{"formula": "Hg3ZnS4", "sg": "I-42m", "case": "S on Zn's site", "xc": "ML-HSE06", "remark": "further charges may be stable", "transition level above valence band (+1/0) [eV]": 0.70}